Surrogate-model predictions

When the cubic RuSi(110)/cubic Rb2O(110) interface is calculated with ML-estimated r2SCAN+rVV10, the ideal work of separation is 2.03 J m⁻².
When F-43m ScAuSn(110) on Pnnm In4Te3(010) is calculated with ML-estimated r2SCAN+rVV10, the ideal work of separation is 1.01 J m⁻².
When the tetragonal CsAuCl3(001)/orthorhombic GeAsSe(001) interface is calculated with ML-estimated r2SCAN+rVV10, the ideal work of separation is 0.17 J m⁻².
We ran ML-estimated r2SCAN+rVV10 on the orthorhombic SrNbO3(010)/orthorhombic BaZnOS(010) interface (remark: this method failed a lab check: work of separation) and found that its ideal work of separation is 0.88 J m⁻².
We ran ML-estimated r2SCAN+rVV10 on the cubic VH2(110)/monoclinic Cu2SiS3(010) interface (remark: this method failed a lab check: work of separation) and found that its ideal work of separation is 1.58 J m⁻².
When the hexagonal TaGe2(0001)/orthorhombic Ca3VN3(010) interface is calculated with ML-estimated r2SCAN+rVV10 (remark: this method failed a lab check: work of separation), the ideal work of separation is 1.77 J m⁻².
We ran ML-estimated r2SCAN+rVV10 on Rh(111) on NiGe(111) (MnP structure) (remark: this method has passed no lab check, and failed one on pairs that react) and found that its ideal work of separation is 3.91 J m⁻².
We ran ML-estimated r2SCAN+rVV10 on the hexagonal Nb3Se4(10-10)/tetragonal Pt2Si(100) interface and found that its ideal work of separation is 1.61 J m⁻².
When the orthorhombic RuB2(110)/cubic CdTe(110) interface is calculated with ML-estimated r2SCAN+rVV10 (remark: this method failed a lab check: work of separation), the ideal work of separation is 1.08 J m⁻².
We ran ML-estimated r2SCAN+rVV10 on I-42d SiO2(101) on P3121 GaPO4(0001) and found that its ideal work of separation is 2.92 J m⁻².
When the hexagonal ScB2(11-20)/orthorhombic IrSi(011) interface is calculated with ML-estimated r2SCAN+rVV10, the ideal work of separation is 4.86 J m⁻².
We ran ML-estimated r2SCAN+rVV10 on Fd-3m TiW(100) [bcc (100)] on Cmcm YGe3(010) and found that its ideal work of separation is 3.7 J m⁻².